formula & space group & theory & remark & highest Γ-point phonon frequency [cm^-1] \\
\hline
Ge$_{2}$B$_{2}$O$_{7}$ & P$\bar{1}$ & ML-HSE06 hybrid DFT & without LO-TO splitting & 1206 \\
CePd2Sn2 & P4/nmm & ML-r2SCAN meta-GGA & without LO-TO splitting & 199 \\
potassium lanthanum scandium oxide KLaSc$_{2}$O$_{5}$ & R$\bar{3}$m & ML-r2SCAN meta-GGA & without LO-TO splitting & 673 \\
gallium iodide Ga$_{13}$I$_{17}$ & C2 & ML-r²SCAN+D4 & without LO-TO splitting & 215 \\
MgAu14Zn & P4/mmm & ML-r2SCAN meta-GGA & without LO-TO splitting & 196 \\
K3LiO2 & P3 & ML-r²SCANh & without LO-TO splitting & 564 \\
gallium vanadium oxide Ga$_{3}$VO$_{6}$ & R$\bar{3}$ & ML-r²SCAN+rVV10 & without LO-TO splitting & 728 \\
CdInSbTe & R3m & ML-HSE06+D3 & without LO-TO splitting & 183 \\
PbYCuSe3 & Cmcm & ML-r²SCANh & without LO-TO splitting & 202 \\
LaAsO4 & I41/amd & ML-r2SCAN meta-GGA & without LO-TO splitting & 863 \\
sodium tin tribromide & P6$_{3}$cm & ML-r²SCAN+U+rVV10 & without LO-TO splitting & 193 \\
C$_{4}$H$_{14}$F$_{5}$N$_{2}$Sc & Ibam & ML-r²SCAN+rVV10 & without LO-TO splitting & 3534 \\
K$_{2}$HfSeS$_{2}$ & Cmcm & ML-r²SCAN+rVV10 & without LO-TO splitting & 387 \\
Tl3SbO4 & P2/c & ML-r²SCANh & without LO-TO splitting & 620 \\
barium strontium aluminum phosphide BaSr$_{2}$Al$_{2}$P$_{4}$ & C2/m & ML-r2SCAN meta-GGA & without LO-TO splitting & 435 \\
MgNiGeO4 & Imma & ML-r²SCAN+U & without LO-TO splitting & 752 \\